Q: What does ML-DFT-PBEsol give for Rh2Ge [Fm-3m]?
A: The Young's modulus E is 147 GPa.

Task: estimate the ML-DFT-r2SCAN result for YNiC₂ [Amm2].
Answer: v_m 4.69 km/s

Task: estimate the ML-DFT-r2SCAN result for ScVAu [P4₂/m] (remark: probably metallic, and in good metals electrons carry most of the heat).
Answer: theoretical minimum κ_L 0.698 W/m-K

Task: estimate the ML-DFT-r2SCAN result for PdHfF6 [P-31c] (at 300 K).
Answer: percentage of lattice thermal conductivity from wave-like tunnelling 10.5

Task: estimate the ML-DFT-r2SCAN result for Sc3Bi2P [Cmmm].
Answer: Young's modulus E 102 GPa

Q: What does ML-DFT-HSE06 give for the (111) surface of CsDyBeTe₃ [Cmcm] (from the bulk band edges) (remark: 4f levels left out)?
A: The electron affinity is 2.86 eV.

Q: What does ML-DFT-r2SCAN give for Sr₂Pt₃PdGe₄ [P4̄m2]?
A: The imaginary part of the interband dielectric function at 1 eV is 39.8.

Q: What does ML-DFT-r2SCAN give for gadolinium orthoniobate (GdNbO₄) [P2/c]?
A: The F_vib(200 K) is 55.9 meV atom⁻¹.

Q: What does ML-DFT-r2SCAN give for NiBi8 [I4/mmm] (remark: probably metallic, and in good metals electrons carry most of the heat)?
A: The theoretical minimum κ_L is 0.243 W/m-K.

Q: What does ML-r²SCAN+rVV10 and r²SCAN give for Cs₂MgCl₄ [Pnma]?
A: The α_h is 12.9.

Q: What does ML-DFT-r2SCAN give for PtMoB [Fmmm]?
A: The imaginary part of the interband dielectric function at 3 eV is 18.6.

Q: What does ML-DFT-r2SCAN give for Ba₃Pd₈Ag [R3m]?
A: The v_m is 1.93 km/s.

Q: What does ML-DFT-r2SCAN give for Fe4Ti15Ge [P4/mmm]?
A: The energetic preference for ferromagnetism over the lowest-lying alternative ordering is -7 meV per magnetic atom.

Task: estimate the ML-r²SCAN+U result for K₂Ni₂TeO₆ [C2/m].
Answer: predicted band-gap deformation potential dE_g/d ln V -3.82 eV

Q: What does ML-DFT-r2SCAN give for KPa(PO4)2 [P-3]?
A: The hole effective mass along the c axis is 4.2 m0.

Q: What does ML-r²SCAN with HSE06 band edges give for Br_O in K₅ReO₆ [I4/mmm] (at the chemical potential limit most favorable to the defect) (remark: further charges may be stable)?
A: The ΔE_f(q = -1) with the Fermi energy at the VBM is 6.04 eV.